# Properties predicted by machine learning

[ML-r2SCAN+U] K2OsF6 in P63mc: phonon band center = 242 cm-1
[ML-r2SCAN+rVV10] TlBiTe2 in R-3m: phonon band center = 70.4 cm-1